At the ML-r2SCAN with HSE06 band edges level, Mg on the Hg site (MgHg) in Mg2HgSe2S (space group Cmc21) (in the growth environment that most promotes this defect) (remark: further charges may be stable) shows a ΔE_f(q = +1) with the Fermi energy at the VBM of 0.0 eV.